AlLaNb has an ML-estimated polycrystalline shear modulus of approximately 33 GPa. Eu0.99Mg0.01Al2S4 has an ML-estimated band gap of approximately 3.0 electron volts.